| compound | functional | remark | threshold-voltage change (ΔVTH) [V] |
|---|---|---|---|
| amorphous SiO2/HfO2 with an oxide layer of 75% Ta and 25% Po | ML-DFT-r2SCAN | a learned potential made the glass; this method failed a lab check; the HfO2 is largely crystalline | -0.675 |
| stack with a mixed oxide of titanium (75%) and calcium (25%) between amorphous SiO₂ and amorphous HfO₂ | ML-DFT-r2SCAN | a learned potential made the glass; this method failed a lab check; the HfO2 is largely crystalline | -0.266 |
| amorphous SiO₂/HfO₂ with a mixed-oxide dipole layer (50% Sn, 50% Lu, 3.6×10¹⁴ cations/cm²) | ML-DFT-r2SCAN | a learned potential made the glass; this method failed a lab check; the HfO2 is largely crystalline | -0.130 |
| stack with a mixed oxide of aluminum (75%) and molybdenum (25%) between amorphous SiO₂ and amorphous HfO₂ | ML-DFT-r2SCAN | a learned potential made the glass; this method failed a lab check; the HfO2 is largely crystalline | 0.130 |
| stack with a mixed oxide of indium (75%) and tellurium (25%) between amorphous SiO₂ and amorphous HfO₂ | ML-DFT-r2SCAN | a learned potential made the glass; this method failed a lab check; the HfO2 is largely crystalline | -0.254 |
| stack with a mixed oxide of europium (50%) and lanthanum (50%) between amorphous SiO₂ and amorphous HfO₂ | ML-DFT-r2SCAN | a learned potential made the glass; this method failed a lab check; the HfO2 is largely crystalline | -0.547 |
| stack with a mixed oxide of vanadium (75%) and terbium (25%) between amorphous SiO₂ and amorphous HfO₂ | ML-DFT-r2SCAN | a learned potential made the glass; this method failed a lab check; the HfO2 is largely crystalline | -0.222 |
| stack with a mixed oxide of cesium (50%) and boron (50%) between amorphous SiO₂ and amorphous HfO₂ | ML-DFT-r2SCAN | a learned potential made the glass; this method failed a lab check; the HfO2 is largely crystalline | -1.485 |
| stack with a mixed oxide of niobium (75%) and carbon (25%) between amorphous SiO₂ and amorphous HfO₂ | ML-DFT-r2SCAN | a learned potential made the glass; this method failed a lab check; the HfO2 is largely crystalline | -0.290 |
| stack with a mixed oxide of holmium (75%) and germanium (25%) between amorphous SiO₂ and amorphous HfO₂ | ML-DFT-r2SCAN | a learned potential made the glass; this method failed a lab check; the HfO2 is largely crystalline | -0.285 |
| stack with a mixed oxide of uranium (75%) and boron (25%) between amorphous SiO₂ and amorphous HfO₂ | ML-DFT-r2SCAN | a learned potential made the glass; this method failed a lab check; the HfO2 is largely crystalline | -0.277 |
| stack with a mixed oxide of lanthanum (50%) and tungsten (50%) between amorphous SiO₂ and amorphous HfO₂ | ML-DFT-r2SCAN | a learned potential made the glass; this method failed a lab check; the HfO2 is largely crystalline | -0.418 |
| amorphous SiO2/HfO2 with an oxide layer of 50% Ge and 50% Ra | ML-DFT-r2SCAN | a learned potential made the glass; this method failed a lab check; the HfO2 is largely crystalline | -0.783 |
| stack with a mixed oxide of protactinium (75%) and gallium (25%) between amorphous SiO₂ and amorphous HfO₂ | ML-DFT-r2SCAN | a learned potential made the glass; this method failed a lab check; the HfO2 is largely crystalline | -0.133 |
| stack with a mixed oxide of tantalum (75%) and vanadium (25%) between amorphous SiO₂ and amorphous HfO₂ | ML-DFT-r2SCAN | a learned potential made the glass; this method failed a lab check; the HfO2 is largely crystalline | -0.285 |
| amorphous SiO2/HfO2 with an oxide layer of 50% Ba and 50% Ra | ML-DFT-r2SCAN | a learned potential made the glass; this method failed a lab check; the HfO2 is largely crystalline | -1.271 |
| stack with a mixed oxide of holmium (50%) and strontium (50%) between amorphous SiO₂ and amorphous HfO₂ | ML-DFT-r2SCAN | a learned potential made the glass; this method failed a lab check; the HfO2 is largely crystalline | -0.806 |
| amorphous SiO2/HfO2 with an oxide layer of 75% Mo and 25% In | ML-DFT-r2SCAN | a learned potential made the glass; this method failed a lab check; the HfO2 is largely crystalline | -0.233 |
| amorphous SiO2/HfO2 with an oxide layer of 50% Ga and 50% La, at 3.6×10¹⁴ cations/cm² | ML-DFT-r2SCAN | a learned potential made the glass; this method failed a lab check; the HfO2 is largely crystalline | -0.357 |
| stack with a mixed oxide of samarium (50%) and phosphorus (50%) between amorphous SiO₂ and amorphous HfO₂ | ML-DFT-r2SCAN | a learned potential made the glass; this method failed a lab check; the HfO2 is largely crystalline | -0.388 |
| amorphous SiO2/HfO2 with an oxide layer of 50% Cs and 50% Pr | ML-DFT-r2SCAN | a learned potential made the glass; this method failed a lab check; the HfO2 is largely crystalline | -1.305 |
| stack with a mixed oxide of cerium (50%) and thorium (50%) between amorphous SiO₂ and amorphous HfO₂ | ML-DFT-r2SCAN | a learned potential made the glass; this method failed a lab check; the HfO2 is largely crystalline | -0.456 |
| stack with a mixed oxide of molybdenum (75%) and cerium (25%) between amorphous SiO₂ and amorphous HfO₂ | ML-DFT-r2SCAN | a learned potential made the glass; this method failed a lab check; the HfO2 is largely crystalline | -0.395 |
| amorphous SiO2/HfO2 with an oxide layer of Rb | ML-DFT-r2SCAN | a learned potential made the glass; this method failed a lab check; the HfO2 is largely crystalline | -2.192 |